Estimated by a model fitted to DFT

Within ML-estimated HSE, Al on Ga's site next to interstitial Ni in zinc-blende GaAs (F-43m) is found to have an association energy ((Al(Ga)–Ni(i))[+] from Al(Ga)[0] + Ni(i)[+], positive if bound) of 0.05 eV.

The complex formed by a Zn-on-Ga substitution and a P-on-Ga substitution in beta-Ga2O3 was studied in ML-estimated HSE, where its association energy ((P(Ga)–Zn(Ga))[2+] from P(Ga)[2+] + Zn(Ga)[0], positive if bound) equals 0.44 eV.

The complex formed by a Li-on-Hf substitution and a Ga-on-Hf substitution in monoclinic HfZrO4 (Pc, No. 7) (long-range-ordered alloy) was studied in ML-HSE, where its association energy ((Ga(Hf)–Li(Hf))[2−] from Ga(Hf)[−] + Li(Hf)[−], positive if bound) equals 0.61 eV.

Within ML-predicted HSE, Ta on Mo's site next to interstitial S in 2H-MoS2 (P63/mmc) is found to have an association energy ((Ta(Mo)–S(i))[0] from Ta(Mo)[−] + S(i)[+], positive if bound) of 0.84 eV.

B on Ti's site next to N on O's site in anatase TiO2 (I41/amd) was studied in ML-HSE, where its association energy (n-type limit, EF = Ec, positive if bound) equals 0.19 eV.

The complex formed by a Cl interstitial defect and substitutional Au in Si was studied in ML-HSE, where its association energy ((Au(Si)–Cl(i))[2+] from Au(Si)[+] + Cl(i)[+], positive if bound) equals 0.67 eV.

The complex formed by a Fe interstitial defect and a Mg-on-Ga substitution in GaN was studied in ML-estimated HSE, where its association energy (neutral pair from neutral constituents, positive if bound) equals 3.39 eV.

The complex formed by a Mg-on-Ge substitution and a Be-on-Ge substitution in quartz-type GeO2 was studied in estimated HSE, where its association energy ((Be(Ge)–Mg(Ge))[0] from Be(Ge)[0] + Mg(Ge)[0], positive if bound) equals 2.06 eV.

Within ML-estimated HSE, the complex formed by the N vacancy and a Hf-on-Si substitution in orthorhombic Si2N2O (Cmc21, No. 36) is found to have an association energy (neutral pair from neutral constituents, positive if bound) of 1.33 eV.

Within surrogate HSE, interstitial Be next to interstitial N in α-quartz SiO2 (P3221) is found to have an association energy (n-type limit, EF = Ec, positive if bound) of 0.92 eV.

The complex formed by a Sn-on-Al substitution and a S-on-O substitution in α-Al2O3 was studied in surrogate HSE, where its association energy (n-type limit, EF = Ec, positive if bound) equals 0.58 eV.

Within ML-predicted HSE, the complex formed by a Sn-on-Hf substitution and a Se-on-O substitution in monoclinic HfO2 (P21/c, No. 14) is found to have an association energy ((Se(O)–Sn(Hf))[2+] from Se(O)[2+] + Sn(Hf)[0], positive if bound) of 0.35 eV.

The complex formed by a N interstitial defect and an As-on-Mg substitution in MgO was studied in ML-HSE, where its association energy ((As(Mg)–N(i))[2−] from As(Mg)[−] + N(i)[−], positive if bound) equals 0.73 eV.

F on O's site next to In on Be's site in wurtzite BeO (P63mc) was studied in ML-predicted HSE, where its association energy ((F(O)–In(Be))[4−] from F(O)[3−] + In(Be)[−], positive if bound) equals 2.16 eV.

The complex formed by a H interstitial defect and a Re-on-In substitution in InP was studied in ML-HSE, where its association energy (neutral pair from neutral constituents, positive if bound) equals 0.72 eV.

S on C's site next to interstitial Cu in C (Fd-3m) was studied in ML-HSE, where its association energy ((S(C)–Cu(i))[+] from S(C)[+] + Cu(i)[0], positive if bound) equals 2.28 eV.

The complex formed by a N interstitial defect and a Ti-on-Si substitution in zircon (ZrSiO4) was studied in ML-HSE, where its association energy ((Ti(Si)–N(i))[3+] from Ti(Si)[0] + N(i)[3+], positive if bound) equals 0.57 eV.

F on O's site next to interstitial Be in rutile SnO2 (P42/mnm) was studied in ML-predicted HSE, where its association energy ((F(O)–Be(i))[3+] from F(O)[+] + Be(i)[2+], positive if bound) equals -0.74 eV.

Within estimated HSE, Bi on Si's site next to interstitial vanadium (V, which isn't a vacancy) in 3C-SiC (F-43m) is found to have an association energy ((Bi(Si)–vanadium(i))[+] from Bi(Si)[+] + vanadium(i)[0], positive if bound) of 0.29 eV.

Ba on Zn's site next to interstitial Cr in zinc-blende ZnS (F-43m) was studied in ML-HSE, where its association energy (neutral pair from neutral constituents, positive if bound) equals 0.19 eV.

The complex formed by a Ca-on-Zr substitution and a C-on-Zr substitution in baddeleyite (ZrO2) was studied in surrogate HSE, where its association energy ((C(Zr)–Ca(Zr))[4−] from C(Zr)[2−] + Ca(Zr)[2−], positive if bound) equals -0.11 eV.

The complex formed by the O vacancy and a C-on-Si substitution in zircon-type HfSiO4 was studied in ML-predicted HSE, where its association energy ((C(Si)–V(O))[−] from C(Si)[−] + V(O)[0], positive if bound) equals 1.51 eV.

Within surrogate HSE, Sb on La's site next to Si on La's site in rhombohedral LaAlO3 (R-3c) is found to have an association energy ((Sb(La)–Si(La))[−] from Sb(La)[0] + Si(La)[−], positive if bound) of 1 eV.

The complex formed by a K interstitial defect and a Si-on-Al substitution in AlN was studied in ML-estimated HSE, where its association energy ((Si(Al)–K(i))[0] from Si(Al)[+] + K(i)[−], positive if bound) equals 1.45 eV.

The complex formed by a Mn interstitial defect and substitutional vanadium in Ge was studied in surrogate HSE, where its association energy (n-type limit, EF = Ec, positive if bound) equals 0.99 eV.

Within surrogate HSE, the complex formed by a N interstitial defect and a C-on-F substitution in fluorite CaF2 is found to have an association energy (n-type limit, EF = Ec, positive if bound) of -0.55 eV.

Within estimated HSE, the complex formed by a W-on-B substitution and a Ga-on-As substitution in zinc blende BAs is found to have an association energy (n-type limit, EF = Ec, positive if bound) of 1.3 eV.

The complex formed by a Sn-on-Si substitution and a C-on-Si substitution in β-Si3N4 was studied in estimated HSE, where its association energy ((C(Si)–Sn(Si))[4−] from C(Si)[2−] + Sn(Si)[2−], positive if bound) equals -0.02 eV.

The complex formed by a Na-on-In substitution and a Ge-on-In substitution in monoclinic InGaZnO4 (P2/m, No. 10) (long-range-ordered alloy) was studied in surrogate HSE, where its association energy ((Ge(In)–Na(In))[−] from Ge(In)[+] + Na(In)[2−], positive if bound) equals 0.87 eV.

The complex formed by a La-on-Y substitution and an Al-on-Y substitution in C-type Y2O3 was studied in ML-HSE, where its association energy (n-type limit, EF = Ec, positive if bound) equals 0.14 eV.

Within ML-estimated HSE, the complex formed by a Be interstitial defect and a Li-on-Zn substitution in ZnO is found to have an association energy ((Li(Zn)–Be(i))[+] from Li(Zn)[−] + Be(i)[2+], positive if bound) of 1.87 eV.

Within surrogate HSE, the complex formed by a Mn interstitial defect and a H interstitial defect in hexagonal La2O3 (P-3m1, No. 164) is found to have an association energy ((H(i)–Mn(i))[6+] from H(i)[+] + Mn(i)[5+], positive if bound) of -0.39 eV.